HgMgS2 (I-42d)
functional: ML-DFT-r2SCAN
bulk modulus (K): 59 GPa